- monoclinic CuSO4 (copper sulphate) (space group #11), (001) slab, from the bulk band edges: ML-r²SCAN VBM depth below vacuum 7.97 eV
- monoclinic HgPd5 (space group #12), (20-1) slab: ML-r²SCAN electron work function 4.95 eV
- Ca (space group I4/mmm), dilute Cu solute: ML-r²SCAN solution energy relative to the elemental solute 0.63 eV
- monoclinic Hf6La2Lu5N15 (space group #12): ML-TASK predicted energy gap 0.88 eV
- β-Al1.5In0.25Ga0.25O3/β-In0.5Ga1.5O3 on β-Al0.25Ga1.75O3(001): an ML model of a dielectric-dependent hybrid with spin–orbit coupling (remark: this method failed a lab check) CBM of the second layer relative to the first layer -1.23 eV
- CuZn (110) coating on rutile-type ZnF2 (110): ML-r²SCAN+rVV10 (remark: this method failed a lab check) W_sep 0.64 J/m²
- triclinic B3N17Pt3Sc2Ti3Zn6 (space group #1): ML-r²SCAN+rVV10 enthalpy of formation -0.79 eV atom⁻¹
- orthorhombic B3Ce2N2 (space group #65): ML-r²SCAN ħω_p 2.47 eV
- amorphous Si10Se75Te15: ML-r²SCAN+D3 (remark: a learned potential made the glass) E_form -0.05 eV atom⁻¹
- triclinic Al3Cr2Mg9NiRh12 (space group #2), (211) slab: ML-r²SCAN electron work function 4.15 eV
- trigonal CNi2 (space group #162), V(C)^×, C-rich: ML-r²SCAN energy of formation 0.00 eV
- junction between β-In0.5Al0.5GaO3 and β-AlGaO3 (substrate: β-Al0.25Ga1.75O3(−201)): an ML model of a dielectric-dependent hybrid with spin–orbit coupling (remark: this method failed a lab check) VBM of the first layer relative to the second layer 0.61 eV